Neural-network predictions for possibly hypothetical materials (not calculations):

Task: estimate the ML-r2SCAN shifted to the HSE06 gap result for InGe(PO4)2 (C2/m).
Answer: long-wavelength limit of the optical refractive index n∞ 1.75